# Values estimated by a neural network for materials that may not exist

crystal; space group; case; theory; remark; result
TlPb2BiCl8; P2/m; -; ML-r²SCAN+rVV10; -; m_h* 0.90 m0
UPt7Hg2; C2/m; -; ML-r2SCAN; -; G 42.5 GPa
In2PdPt8Rh4; Cmmm; (010) surface; ML-RPBE; -; N adsorption energy (RPBE) 1.09 eV
C6H18N2O6S2Zn; C2/c; -; ML-r2SCAN; -; electronic contribution to the dielectric constant from r2SCAN 2.52
RbV3O8; P21/m; -; ML-r2SCAN; -; isotropic average of the lattice thermal conductivity tensor at room temperature without isotopic disorder (phonon Boltzmann equation, r2SCAN meta-GGA) 1.71 W m-1 K-1
amorphous Sr29Al25Co24Zr22 oxide; -; -; ML-r²SCAN+rVV10; a learned potential made the glass; mass density 4.50 g/cc
Ba0.5Sr0.5ZrO3/LaAl0.5Sc0.5O3 on NdScO3(001); -; -; an ML model of a dielectric-dependent hybrid+SOC; this method failed a lab check; valence band lineup (first layer measured from the second layer) -0.46 eV
Zr2ScMn9Si4Pt2; P1; -; ML-r2SCAN; -; plasma frequency ω_p 1.38 eV
Fm-3m Li2S(110)/P-4m2 CdZnTe2(100) [zincblende (110)]; -; -; ML-r²SCAN+rVV10 with HSE06 band edges; -; valence band lineup (film measured from the substrate) -1.57 eV
film of Ir on CdS(000-1); -; -; ML-r2SCAN; -; specific interface energy γ_i 1.45 J m⁻²
BaNd2S4; I-42d; -; ML-HSE06; -; high-frequency relative permittivity 6.37
LaAl0.5In0.5O3/LaScO3, (001) orientation, at the in-plane lattice constant of KTa0.5Sb0.5O3; -; -; an ML model of a dielectric-dependent hybrid+SOC; this method failed a lab check; conduction band lineup (second layer measured from the first layer) -0.04 eV
Fe2ReIn; Cmcm; -; ML-r2SCAN; -; G 61 GPa
MgPd7Si2; I4/mmm; -; ML-r2SCAN; -; plasma frequency ω_p 4.59 eV
Er5Ru2O12; Cc; at 300 K; ML-r2SCAN; -; lattice thermal conductivity κ_pure of isotopically pure material 6.7 W m-1 K-1
Li3Sc2YTe6; C2/m; neutral Te monovacancy (VTe), Te-rich; ML-r²SCAN+rVV10; -; defect formation enthalpy ΔH_f 3.74 eV